A fitted model's guesses (not simulated directly):

C<sub>7</sub>Ta<sub>13</sub>Ti (P3) was studied in ML-DFT (r2SCAN), where its phonon-limited resistivity at 300 K equals 39.3 μΩ cm. Ir<sub>3</sub>La<sub>5</sub>Ni<sub>2</sub> (Cmcm) was studied in ML-DFT (PBEsol), where its phonon-limited resistivity at 300 K equals 101 μΩ cm. CuIn<sub>4</sub>LaRuY (Pmma) was studied in ML-DFT (r2SCAN), where its phonon-limited resistivity at 300 K equals 40.0 μΩ cm. HfP2 (Pnma) was studied in ML-DFT (r2SCAN), where its phonon-limited resistivity at 300 K equals 41.8 μΩ cm. Within ML-DFT (r2SCAN), Al<sub>2</sub>Cu<sub>4</sub>Zn<sub>3</sub> (P4/mmm) is found to have a phonon-limited resistivity at 300 K of 6.0 μΩ cm. Cu<sub>4</sub>Dy<sub>3</sub>Ge<sub>4</sub> (Immm) was studied in ML-DFT (r2SCAN), where its phonon-limited resistivity at 300 K equals 20.9 μΩ cm. Within ML-PBEsol with spin–orbit coupling, IrSb2 (I4/mcm) is found to have a phonon-limited resistivity at 300 K of 38.3 μΩ cm. Within ML-DFT (r2SCAN), BiFe<sub>2</sub>Sb<sub>2</sub>Ti<sub>4</sub> (P3m1) is found to have a phonon-limited resistivity at 300 K of 94 μΩ cm. Within ML-DFT (r2SCAN), LaMnP<sub>2</sub>Si<sub>2</sub>Sn (P4/nmm) is found to have a phonon-limited resistivity at 300 K of 52 μΩ cm. Ga<sub>2</sub>MnRu (Cmme) was studied in ML-DFT (PBEsol), where its phonon-limited resistivity at 300 K equals 34.4 μΩ cm. Within ML-DFT (r2SCAN), LaW7 (P321) is found to have a phonon-limited resistivity at 300 K of 30.0 μΩ cm. Within ML-DFT (r2SCAN), In<sub>3</sub>N<sub>6</sub>W<sub>4</sub> (C2/m) is found to have a phonon-limited resistivity at 300 K of 47 μΩ cm. Within ML-DFT (r2SCAN), CIn<sub>4</sub>La<sub>9</sub> (I4/m) is found to have a phonon-limited resistivity at 300 K of 268 μΩ cm. BaRhSn<sub>2</sub>Tl<sub>2</sub>Y<sub>2</sub> (I4<sub>1</sub>/amd) was studied in ML-PBEsol with spin–orbit coupling, where its phonon-limited resistivity at 300 K equals 74 μΩ cm. Within ML-DFT (r2SCAN), Ge<sub>3</sub>La<sub>5</sub> (I4/mcm) is found to have a phonon-limited resistivity at 300 K of 218 μΩ cm. C<sub>13</sub>CsRh<sub>3</sub>Ti (Pm-3m) was studied in ML-DFT (r2SCAN), where its phonon-limited resistivity at 300 K equals 35.2 μΩ cm. Within ML-DFT (PBEsol), Al<sub>4</sub>Fe<sub>2</sub>Y<sub>3</sub> (P4<sub>2</sub>/nnm) is found to have a phonon-limited resistivity at 300 K of 102 μΩ cm. CuTa2Se6 (C2/m) was studied in ML-DFT (r2SCAN), where its phonon-limited resistivity at 300 K equals 136 μΩ cm. B<sub>4</sub>C<sub>2</sub>Ca<sub>2</sub>LaRh<sub>6</sub> (Pnma) was studied in ML-DFT (r2SCAN), where its phonon-limited resistivity at 300 K equals 42.0 μΩ cm. Within ML-DFT (r2SCAN), Cu<sub>2</sub>LaSb<sub>2</sub> (I4/mmm) is found to have a phonon-limited resistivity at 300 K of 37.1 μΩ cm. CrFe<sub>2</sub>V<sub>5</sub> (I4/mmm) was studied in ML-DFT (r2SCAN), where its phonon-limited resistivity at 300 K equals 12.3 μΩ cm. Within ML-DFT (r2SCAN), CaLa<sub>2</sub>Si<sub>2</sub> (P4/mbm) is found to have a phonon-limited resistivity at 300 K of 87 μΩ cm. Within ML-DFT (r2SCAN), RhSb (Pnma) is found to have a phonon-limited resistivity at 300 K of 33.5 μΩ cm. SiW<sub>5</sub> (Cmmm) was studied in ML-DFT (r2SCAN), where its phonon-limited resistivity at 300 K equals 24.1 μΩ cm. Ag2BaCaTa4O12 (Immm) was studied in ML-DFT (r2SCAN), where its phonon-limited resistivity at 300 K equals 34.1 μΩ cm. SSbSc<sub>2</sub> (R3m) was studied in ML-DFT (r2SCAN), where its phonon-limited resistivity at 300 K equals 49 μΩ cm. Within ML-DFT (r2SCAN), Pt<sub>2</sub>ReTa<sub>4</sub> (I4/mmm) is found to have a phonon-limited resistivity at 300 K of 27.0 μΩ cm. Zr6Mn3Zn3N5 (Cm) was studied in ML-DFT (r2SCAN), where its phonon-limited resistivity at 300 K equals 99 μΩ cm. Nb<sub>2</sub>SSi (P312) was studied in ML-DFT (r2SCAN), where its phonon-limited resistivity at 300 K equals 55 μΩ cm. Within ML-DFT (PBEsol), Al3VNiMoRu5Rh (Pmmm) is found to have a phonon-limited resistivity at 300 K of 26.9 μΩ cm. Within ML-DFT (r2SCAN), dichromium nitride (Cr<sub>2</sub>N) (Pnnm) is found to have a phonon-limited resistivity at 300 K of 52 μΩ cm. Hf<sub>2</sub>N<sub>4</sub>TaZr (P2/m) was studied in ML-PBEsol with spin–orbit coupling, where its phonon-limited resistivity at 300 K equals 18.7 μΩ cm.